Values estimated by a neural network for materials that may not exist

Crystal & Space group & Theory & 550 nm reflectance [%] \\
\hline
CoSiSr & No. 129 & ML-r2SCAN & 40.3 \\
FeSbP2 & I-42d & ML-r2SCAN+rVV10 & 47.6 \\
C$_{3}$Hf$_{3}$Ir$_{2}$ & No. 189 & ML-r2SCAN & 46.3 \\
Ag$_{4}$Cr$_{3}$Ru$_{4}$ & No. 71 & ML-r2SCAN & 64.4 \\
Ca$_{2}$Pd$_{3}$PtSn$_{4}$ & No. 115 & ML-r2SCAN & 65.5 \\
Tm$_2$CoZn$_6$ & Fm$\bar{3}$m & ML-r2SCAN & 57.4 \\
NaNiPd & No. 147 & ML-r2SCAN & 56.6 \\
C$_{2}$SSc$_{6}$Se$_{3}$ & No. 12 & ML-r2SCAN & 32.4 \\
CuGdOSb & No. 129 & ML-r2SCAN & 22.8 \\
Co$_{3}$HfZn$_{9}$ & No. 12 & ML-r2SCAN & 55.2 \\
As$_{4}$Co$_{3}$InLa$_{2}$ & No. 115 & ML-r2SCAN & 45.9 \\
Ti5AlPb3 & P63/mcm & ML-r2SCAN & 48.0 \\